Estimated by a model fitted to DFT

Formula & Theory & Remark & Work of separation [J/m²] \\
\hline
cubic CdS (111)A/UO₂F₂ (0001) & ML-r2SCAN+rVV10 & - & 0.31 \\
CuAu (101)/V₂O₅ (001) stack & ML-r2SCAN+rVV10 & this method failed a lab check: a work of adhesion's change between two substrates & 0.67 \\
CoGa₃ (001)/CuScS₂ (11-20) & ML-r2SCAN+rVV10 & this method failed a lab check: work of separation & 1.68 \\
In (001)/HfGeO₄ (001) & ML-r2SCAN+rVV10 & this method failed a lab check: work of separation & 0.46 \\
MgGeN₂ (010)/NaHF₂ (01-12) & ML-r2SCAN+rVV10 & - & 0.9 \\
HgPo (110)/Ta₅Si₃ (110) & ML-r2SCAN+rVV10 & - & 2.84 \\
TaRu (101)/Ti₂InN (0001) & ML-r2SCAN+rVV10 & - & 4.79 \\
fcc Co (111)/Ba₃SnO (111) & ML-r2SCAN+rVV10 & - & 2.15 \\
Ca₄As₂O (001)/Bi₁₂SiO₂₀ (100) & ML-r2SCAN+rVV10 & - & 1.43 \\
I4/mmm VNi3(112) on Cmcm ZrSi(111) & ML-r2SCAN+rVV10 & - & 3.82 \\
Nb₃B₄ (001)/rhombohedral CuAlO₂ (11-20) & ML-r2SCAN+rVV10 & this method failed a lab check: work of separation & 1.96 \\
NdPt₂ (110)/Ni (110) & ML-r2SCAN+rVV10 & - & 3.51 \\
Pm-3m LaB6(111) on Pbcm CaNb2O4(010) & ML-r2SCAN+rVV10 & this method failed a lab check: work of separation & 1.03 \\
NbSe₂ (0001)/SiO₂ (100) [I-42d] & ML-r2SCAN+rVV10 & this method failed a lab check: work of separation & 0.4 \\
AcH₂ (111)/InP (111)B & ML-r2SCAN+rVV10 & this method failed a lab check: work of separation & 2 \\
Pnma SrCaSi(001) on P-1 Te3SeO8(001) & ML-r2SCAN+rVV10 & - & 1.1 \\
VH₂ (110)/Ho (0001) & ML-r2SCAN+rVV10 & - & 2.84 \\
NiGe (011)/Rb₂Se₃ (110) & ML-r2SCAN+rVV10 & this method failed a lab check: work of separation & 0.58 \\
Fm-3m Pb(100) on Pnnm FeP2(101) & ML-r2SCAN+rVV10 & this method failed a lab check: work of separation & 1.32 \\
Ir (100)/IrO₂ (110) & ML-r2SCAN+rVV10 & - & 2.97 \\
YPt₃ (110)/PrMg (110) & ML-r2SCAN+rVV10 & - & 4.24 \\
NiSb (10-11)/Cu (100) & ML-r2SCAN+rVV10 & - & 2.53 \\
AgBr (100)/SrAs (10-10) & ML-r2SCAN+rVV10 & - & 1.31 \\
rhombohedral LaAlO₃ (11-20)/BiFeO₃ (11-20) & ML-r2SCAN+rVV10 & - & 3.7 \\